Rough figures, taken from calculations and perturbed at random

Within approximate HSE06, Y on Al's site next to a vacancy of O in α-Al2O3 (R-3c) is found to have a transition level above valence band (0/-1) of 6.96 eV.

Within approximate HSE06, interstitial F beside N at a Ge site in diamond-cubic Ge (Fd-3m) is found to have a charge-conserving binding energy for N_Ge(+1) + F_i(-1) → N_Ge–F_i(0) of 1.3 eV.

Be at a site normally held by Si directly beside Sc occupying one Si site in 4H-SiC (P63mc) was studied in approximate HSE06 (remark: Be_Si–Sc_Si can rearrange into a lower defect), where its binding energy with pair and constituents neutral equals 1.11 eV.

Within approximate HSE06, a complex of the B-on-Ga substitution and a vacant Ga site at nearest-neighbour separation in wurtzite GaN (remark: B_Ga–v_Ga can rearrange into a lower defect) is found to have a binding energy (positive if they attract) (B_Ga(0) + v_Ga(-2) → B_Ga–v_Ga(-2)) of 0.2 eV.

The +1 state of the Ga interstitial in Y2O3 (bixbyite) was studied in approximate HSE06, where its migration energy (in all three dimensions) equals 0.47 eV.

Within approximate HSE06, a vacant O site next to Ba on the Hf sublattice in monoclinic HfO2 is found to have a binding energy (positive if they attract) (Ba_Hf(-2) + v_O(+1) → Ba_Hf–v_O(-1)) of 2.15 eV.

Within approximate HSE06, substitutional Cu on the Ga site with substitutional B on the Ga site as its nearest neighbour in zinc-blende GaAs (F-43m) is found to have a fixed-charge binding energy (q = -1) of 0.35 eV.

Within approximate HSE06, Sc on Zr's site next to Ta on Zr's site in monoclinic ZrO2 is found to have a transition level above valence band (0/-1) of 5.13 eV.

Within approximate HSE06, K in interstitial configuration in charge state +1 in ZnO (P63mc) (wurtzite) is found to have a diffusion barrier (within the (0 0 1) plane) of 0.26 eV.

Within approximate HSE06, a nearest-neighbor pair of a vacant Al site and Ca replacing an Al atom in wurtzite AlN (remark: Ca_Al–v_Al(+2) can rearrange into a lower defect; the host may rearrange around Ca_Al–v_Al(+2); Ca_Al–v_Al can rearrange into a lower defect; v_Al can rearrange into a lower defect) is found to have a binding energy evaluated at the valence band's top of 1.92 eV.

Within approximate HSE06, the 1NN complex of the Sn_In substitutional defect with an extra O atom between lattice sites in bixbyite In2O3 is found to have a ε(+1/-1) measured down from the conduction band edge of 0.67 eV.

N on P's site next to a vacancy of Ga in zinc-blende GaP (F-43m) was studied in approximate HSE06 (remark: N_P–v_Ga can rearrange into a lower defect), where its -2/-3 level relative to the VBM equals 1.49 eV.

Ti on Mg's site next to a vacancy of O in periclase (MgO) was studied in approximate HSE06, where its E(+3/+2) − E_VBM equals 2.67 eV.